Sc₂AlGaCo₂ (013) (space group Imma)
functional: ML-r2SCAN meta-GGA
work function: 3.77 eV

I4/mcm TiSb2(101) on P4/mmm MnIr(112), fit 3
functional: ML-r2SCAN+rVV10
remark: this method failed a lab check
work of separation: 3.18 J/m²